Estimates, from a fitted model

Columns: ML-estimated refractive index; ML-estimated thermal conductivity k [W/mK]; ML-estimated Debye temperature [K]; ML-estimated band gap E_g [electron-volts]; ML-estimated heat of formation [eV per atom]
HfRb₂I₆: 2.05 0.497 110 2.6 -1.41
Sr2CdO2Br2: 1.93 1.74 250 3.5 -2.43
SrHfV₂O₈: 1.93 3.10 370 3.0 -2.97
Mn₃Ta₆CaIF₃₇: 1.47 1.06 200 3.9 -3.24
YbTlS2: 2.65 1.36 190 1.7 -1.52
K₀.₂₅Rb₀.₇₅Cl: 1.50 2.00 180 8.1 -2.25
ZnC₂O₂: 1.79 3.43 370 3.9 -0.88
triclinic ScKSi₃O₈ (P1̄): 1.60 2.37 530 6.8 -3.26
Zn₉Ca₂Rb₈S₃O₂₄: 1.66 1.18 310 4.4 -2.04
Si₂Ti₃As₆O₂₅: 1.87 3.07 460 3.5 -2.12
(NH4)2PdBr6: 1.97 1.35 180 1.9 -0.49
Ti₂K₅Si₂PO₁₃: 1.71 1.69 470 3.9 -2.87
FeClF₆: 1.57 1.74 230 3.3 -1.46
NaCo₁.₅Ir₀.₅O₄: 2.66 5.3 390 0.58 -1.33
VTiLaO₆: 2.16 2.67 430 2.9 -3.16
monoclinic NaH₃SeO₅ (Cc): 1.51 1.25 320 5.2 -1.16
C₁₁.₈₈N₀.₁₂H₄I₄O₂S₄: 2.19 2.19 180 1.6 0.09
Bi₂VNCl₁₄: 2.10 0.59 140 2.2 -0.76
Be₂Si₀.₉₄Ge₀.₀₆O₄: 1.65 16.1 920 8.1 -3.11
PbIrO₄: 2.93 2.97 260 0.46 -0.89
Sr₃AsN: 2.93 1.92 310 1.2 -1.07
Ti₂TeH₆: 2.60 6.5 410 1.3 -0.32
K2Ba2W3O12: 1.85 1.44 260 4.2 -2.61
Fe₁.₀₅Mn₀.₀₀₈Pd₀.₀₀₂Ge₀.₉₆H₆O₆: 1.71 2.24 520 3.1 -1.30
Pb₀.₉₄Ge₀.₀₆In₆Te₁₀: 3.24 0.60 150 0.9 -0.40
CaKClO₄: 1.51 1.68 330 6.8 -1.58
LiBrO₃: 1.71 1.43 320 5.7 -0.74
Mg₃Li₂Rb₃Cl₁₁: 1.60 0.99 260 7.8 -2.26
I4/mcm BaBeBr4: 1.78 0.78 160 6.4 -1.96
monoclinic YGeF₇ (P2₁): 1.41 2.60 350 8.5 -3.46
Ni₇Si₃O₁₂Cl₂: 1.89 5.5 530 4.0 -1.93
BeC₂O₂: 1.71 9.0 550 4.0 -1.28